Task: estimate the ML-HSE06 + spin-orbit coupling result for the AlAs1−xSbx (x = 0.625)/In0.5Al0.25Ga0.25As heterojunction on a (001) InP substrate (remark: this method failed a lab check).
Answer: hole barrier from the first layer into the second 0.27 eV

Q: What does ML-HSE06 + spin-orbit coupling give for the In0.3125Ga0.6875As0.375Sb0.625/In0.5625Ga0.4375As0.875Sb0.125 heterojunction on a (001) InP substrate (remark: this method failed a lab check)?
A: The hole barrier from the first layer into the second is 0.45 eV.

Q: What does ML-HSE06 + spin-orbit coupling give for the ZnxCd1−xS (x = 0.5625)/In0.3125Al0.6875As0.5625Sb0.4375 heterojunction on a (001) GaAs substrate (remark: this method failed a lab check)?
A: The hole barrier from the first layer into the second is -1.95 eV.

Task: estimate the ML-HSE06 + spin-orbit coupling result for the Al0.5625Ga0.4375As0.6875P0.3125/GaAs heterojunction on a (001) GaAs0.125P0.875 substrate (remark: this method failed a lab check).
Answer: hole barrier from the first layer into the second -0.52 eV

Task: estimate the ML-HSE06 + spin-orbit coupling result for the InxAl1−xN (x = 0.25)/ZnO heterojunction on a (0001) GaN substrate (remark: this method failed a lab check).
Answer: hole barrier from the first layer into the second -0.27 eV

Task: estimate the ML-HSE06 + spin-orbit coupling result for the AlAs/AlxGa1−xAs (x = 0.3125) heterojunction on a (110) Ge substrate (remark: this method failed a lab check).
Answer: hole barrier from the first layer into the second -0.41 eV

Task: estimate the ML-HSE06 + spin-orbit coupling result for the In0.5Al0.125Ga0.375As/AlxGa1−xAs (x = 0.25) heterojunction on a (001) InP substrate (remark: this method failed a lab check).
Answer: hole barrier from the first layer into the second -0.10 eV

Q: What does ML-HSE06 + spin-orbit coupling give for Al0.0625Ga0.9375Sb/In0.5625Ga0.4375As on In0.875Al0.125As(001) (remark: this method failed a lab check)?
A: The hole barrier from the first layer into the second is 0.54 eV.

Q: What does ML-HSE06 + spin-orbit coupling give for Ir/In0.5Al0.5As0.25P0.75 on GaAs(110) (remark: this method failed a lab check)?
A: The hole barrier from the first layer into the second is 0.13 eV.

Q: What does ML-HSE06 + spin-orbit coupling give for the AlxGa1−xAs (x = 0.375)/AlxGa1−xP (x = 0.375) heterojunction on a (001) GaAs substrate (remark: this method failed a lab check)?
A: The hole barrier from the first layer into the second is 0.31 eV.

Q: What does ML-HSE06 + spin-orbit coupling give for the Hg0.375Cd0.625S0.0625Se0.9375/Al0.5625Ga0.4375As0.3125Sb0.6875 heterojunction on a (001) In0.25Ga0.75Sb substrate (remark: this method failed a lab check)?
A: The hole barrier from the first layer into the second is -0.81 eV.

Task: estimate the ML-HSE06 + spin-orbit coupling result for the ZnxCd1−xSe (x = 0.5)/In0.625Ga0.375As0.8125P0.1875 heterojunction on a (001) InP substrate (remark: this method failed a lab check).
Answer: hole barrier from the first layer into the second -0.77 eV